Neural-network predictions.

LaNbSe4 (I41/a), (112) surface, from the bulk band edges
functional: ML-r2SCAN
E_vac − E_VBM: 5.74 eV